Throughout this document, values are a machine-learned model's estimates of what the named functional would produce, not calculations or measurements. Some random noise has been added.

Within estimated r2SCAN, the interfacial segregation energy (energy at the preferred interface site, taking the semiconductor interior as zero) for the Sc5Si3/SiGe(001) heterointerface hosting Bi substituting for Si (remark: an idealized interface) comes to about -1.0 eV.
Here the total neutral-cluster binding energy for a complex of one vacancy and two Se and one Te on adjoining lattice sites in Si (Fd-3m) is given by estimated HSE06 as 7.98 eV.
Next is an interstitial Li atom at the boundary between Ge(111) and a film of W (remark: an idealized interface), where estimated r2SCAN puts the best-site segregation energy (interface minus semiconductor interior) at -0.6 eV.
Going by estimated r2SCAN, the segregation energy (best interface site versus semiconductor bulk, negative values favour pile-up) for amorphous HfTiO4 on Si(001) with a single Zn interstitial at the interface (remark: an idealized interface; a learned potential made the glass) should be -1.56 eV.
Checked the estimated r2SCAN relaxed adhesion energy (work per area to split the interface, minimized over which surface keeps the impurity) for an interface holding 11.2 atoms of C per square nanometre between Ir(111) and CeO2(111) (fluorite structure) (remark: not checked against measurements) and got about 1.3 J/m2.
What does estimated HSE06 give for the neutral-pair binding energy of a pair of adjacent defects in Ge (Fd-3m) comprising the vanadium interstitial and one Cu atom in place of a host Ge atom? 1.9 eV.
What does estimated r2SCAN give for the relaxed film-substrate work of separation of Sn(100)/corundum-type Al2O3(0001) with H at an areal density of 7.7 nm^-2 between film and substrate (remark: not checked against measurements)? 0.1 J/m².
The dopant segregation energy (best interface site relative to the semiconductor interior, negative if the interface is preferred) for a single Co interstitial in the interfacial region of ZrH/Si(110) (remark: an idealized interface), according to estimated r2SCAN, is -2.63 eV.
The table lists the estimated r2SCAN segregation energy for the Zr interstitial where Ca meets SiGe(001) (remark: an idealized interface) as -1.37 eV.
Note on a substitutional Ge atom and an extra Cl atom between lattice sites in adjacent positions in the silicon lattice: pair binding energy (energy of the isolated neutral defects minus that of the neutral pair) with estimated HSE06 is about 0.0 eV.
The short answer is that the estimated r2SCAN+rVV10 relaxed work of adhesion for Cu(001) on Sb2O3(100) (valentinite structure) with 2.3 H atoms per square nanometre between them (remark: this method failed a lab check: a work of adhesion's change between two substrates) is 0.4 J/m2.
